{"formula": "lead manganese oxide (Pb3Mn2O6)", "sg": "I4/mmm", "case": "(110) facet, from the bulk band edges", "xc": "ML-HSE06", "valence band maximum below the vacuum level [eV]": 5.1}
{"formula": "As2S2Se", "sg": "R-3m", "case": "(10-14) facet, from the bulk band edges", "xc": "ML-r2SCAN+rVV10", "valence band maximum below the vacuum level [eV]": 5.3}
{"formula": "sodium lutetium sulfide (NaLuS2)", "sg": "R-3m", "case": "(10-14) facet, from the bulk band edges", "xc": "ML-r²SCAN", "valence band maximum below the vacuum level [eV]": 5.4}
{"formula": "Be2MgSi2O7", "sg": "P2_1/c", "case": "(100) facet, from the bulk band edges", "xc": "ML-HSE06", "valence band maximum below the vacuum level [eV]": 8.8}
{"formula": "SrCr6Sn4O24", "sg": "Cc", "case": "(010) surface, from the bulk band edges", "xc": "ML-r2SCAN+U", "valence band maximum below the vacuum level [eV]": 6.8}
{"formula": "bismuth iron oxide (Bi3FeO6)", "sg": "Cmc2_1", "case": "(130) facet, from the bulk band edges", "xc": "ML-HSE06", "valence band maximum below the vacuum level [eV]": 5.8}
{"formula": "cesium fluoride (CsF)", "sg": "Fm-3m", "case": "(111) facet, from the bulk band edges", "xc": "ML-HSE06", "valence band maximum below the vacuum level [eV]": 6.4}
{"formula": "copper scandium titanium oxide (CuScTi11O24)", "sg": "P-1", "case": "(001) facet, from the bulk band edges", "xc": "ML-r2SCAN+U", "valence band maximum below the vacuum level [eV]": 5.5}